ML-HSE06, on the structure from r²SCAN+U predicts that triclinic gadolinium nickel oxide (Gd2Ni2O5) (P-1) has an electronic permittivity in HSE06 of 4.6.

ML-r²SCANh gives tetragonal sodium barium tin arsenide (Na2Ba7Sn2As8) (P-4m2) a predicted band gap of 1.1 eV.

ML-r²SCAN+rVV10 gives ScAsSe4 (P-1) a hole mass of 1.3 m_e.

ML-DFT (r2SCAN) predicts that the (201) facet of tetragonal cesium rubidium palladium fluoride (CsRb2PdF5) (P4/mbm) (from the bulk band edges) has an ionization potential of 5.7 eV.